# Output of a DFT surrogate for materials that may not exist (not calculations)

According to ML-r²SCAN, the (210) surface of zinc indate (ZnIn2O4) (space group P4_122) has a γ_surf of 1.29 J/m2.

According to ML-r²SCAN+rVV10, a (11-1)-oriented CaGeS3 surface (space group C2/m) has a γ_surf of 0.41 J/m2.